Machine-learning estimates, not calculations

surrogate r2SCAN+rVV10 run on Na(110) on In2O3(110) (bixbyite structure) (remark: this method failed a lab check: a work of adhesion's change between two substrates) finished: work of separation = 1.7 J/m^2
surrogate r2SCAN+rVV10 run on Cmcm CaPtO3(110) on I-42m Cu2ZnGeS4(110) finished: work of separation = 1.2 J/m^2
surrogate r2SCAN+rVV10 run on NbRh₃ (111) on a HfW₂ (111) substrate finished: work of separation = 5.7 J/m^2
surrogate r2SCAN+rVV10 run on Ti₃B₄ (001) on an Ag₃Sn (001) substrate finished: work of separation = 2.5 J/m^2
surrogate r2SCAN+rVV10 run on Ca₃PN (110) on a Na₄OI₂ (001) substrate finished: work of separation = 0.2 J/m^2
surrogate r2SCAN+rVV10 run on Ce (001)/Li₃PO₄ (110) stack (remark: this method failed a lab check: a work of adhesion's change between two substrates) finished: work of separation = 0.7 J/m^2
surrogate r2SCAN+rVV10 run on Fm-3m NiSi2(111) on I41md NbP(103) finished: work of separation = 1.9 J/m^2
surrogate r2SCAN+rVV10 run on SrO (100) on a La₃TaO₇ (100) substrate finished: work of separation = 0.8 J/m^2
surrogate r2SCAN+rVV10 run on PdSi (011) on a RbLuSe₂ (0001) substrate (remark: this method failed a lab check: work of separation) finished: work of separation = 0.4 J/m^2
surrogate r2SCAN+rVV10 run on Na₂Se (111) on a Xe (110) substrate finished: work of separation = 0.1 J/m^2
surrogate r2SCAN+rVV10 run on Fd-3m LaNi2(111) on P42/mnm RuO2(100) finished: work of separation = 3.6 J/m^2
surrogate r2SCAN+rVV10 run on cubic TaN (100) on a β-MoTe₂ (001) substrate finished: work of separation = 1.3 J/m^2
surrogate r2SCAN+rVV10 run on YB₄ (001) on a Ni₂Si (100) substrate finished: work of separation = 3.6 J/m^2
surrogate r2SCAN+rVV10 run on Au (001)/diamond-structured C (001) stack (remark: this method failed its lab check) finished: work of separation = 2.3 J/m^2
surrogate r2SCAN+rVV10 run on PrMg₂ (100) on a Zr (101̄1) substrate finished: work of separation = 2.4 J/m^2
surrogate r2SCAN+rVV10 run on Gd₂BiO₂ (101) on a BaSe₃ (001) substrate (remark: this method failed a lab check: work of separation) finished: work of separation = 1.2 J/m^2
surrogate r2SCAN+rVV10 run on Cmmm Ta5B6(010) on Pmc21 AlGaN2(110) [wurtzite (10-10)] (remark: this method failed a lab check: work of separation) finished: work of separation = 3 J/m^2
surrogate r2SCAN+rVV10 run on Fm-3m Fe3Al(100) on Fm-3m YSb(100) finished: work of separation = 2 J/m^2
surrogate r2SCAN+rVV10 run on In (101) on a Ba₃MgNb₂O₉ (011̄1) substrate (remark: this method failed a lab check: work of separation) finished: work of separation = 0.8 J/m^2
surrogate r2SCAN+rVV10 run on R-3m RbLuO2(0001) on R-3m RbDyO2(10-14) finished: work of separation = 0.3 J/m^2
surrogate r2SCAN+rVV10 run on BaWO₄ (001) on a Si (110) substrate finished: work of separation = 1 J/m^2
surrogate r2SCAN+rVV10 run on Ti₃Al (0001) on an AlB2-type YSi₂ (101̄0) substrate finished: work of separation = 3.2 J/m^2
surrogate r2SCAN+rVV10 run on Ir₂P (111) on a Ti₅Se₄ (110) substrate finished: work of separation = 2.1 J/m^2
surrogate r2SCAN+rVV10 run on RuAl (110)/MgWO₄ (010) stack (remark: this method failed a lab check: a work of adhesion's change between two substrates) finished: work of separation = 0.9 J/m^2